HfO2 (hafnium oxide) (Pbca, orthorhombic), Zr_Hf
functional: ML-HSE06
remark: further charges may be stable
transition level above valence band (0/-1): 5.71 eV

AgH2As3O9 (P21/c)
functional: ML-HSE06
estimated band gap: 2.94 eV

InGaSb2(100) [zincblende (110)] covered by NaBiO3(0001), coincidence cell 3
functional: ML-r2SCAN+rVV10
remark: this method failed a lab check
work of separation: 0.73 J/m²

Ru3Ca on amorphous SiO2
functional: ML-r2SCAN
remark: a learned potential made the glass
unrelaxed work of separation: 1.84 J/m²

intermetallic KMg2Au3 (Cmcm, orthorhombic)
functional: ML-r2SCAN, quasi-harmonic to first order
mean linear thermal expansion at 300 K by r2SCAN: 19.9 10⁻⁶/K

I-42d CuAlSe2(110) on Cmcm KCuO2(010)
functional: ML-r2SCAN+rVV10 with HSE06 band edges
valence offset (film less substrate): -0.76 eV

interface between HfC and GaN(0001)
functional: ML-r2SCAN with HSE06 band edges
remark: this method failed a lab check
electron barrier: 1.28 eV

Tc3Ni4Sb4OsW12 (P1, triclinic)
functional: ML-r2SCAN
plasma frequency: 2.09 eV

SiP (Cmc21, orthorhombic), O_P
functional: ML-r2SCAN+rVV10 with HSE06 band edges
remark: further charges may be stable
transition level above valence band (0/-1): 0.88 eV

interface between Ni5Ga3 and AlN(0001)
functional: ML-r2SCAN with HSE06 band edges
remark: this method failed a lab check
electron barrier: 2.60 eV

MgAl2Cl8 (magnesium aluminum chloride) (C2/c, monoclinic)
functional: ML-r2SCAN+rVV10
hole mass: 8.0 m_e

ZnGeF6 (R-3, rhombohedral)
functional: ML-HSE06 with spin-orbit coupling where it matters, over all directions
mean electron mass: 0.52 electron masses

amorphous Al62Mg29Si9 oxide
functional: ML-r2SCAN with HSE06's shift
remark: a learned potential made the glass; this method failed a lab check
estimated Tauc gap: 5.27 eV

crystalline PtTa on an amorphous Al2O3 substrate
functional: ML-r2SCAN
remark: a learned potential made the glass; this method failed a lab check
effective work function: 4.49 eV

F-43m HoNiSb(110) on C2/c Y2SiO5(20-1)
functional: ML-r2SCAN+rVV10 with HSE06 band edges
remark: 4f levels left out
valence offset (film less substrate): 4.51 eV

Al2S3 (aluminum sulfide) (Imm2, orthorhombic), (110)-oriented surface, from the bulk band edges
functional: ML-r2SCAN
ionization potential: 6.50 eV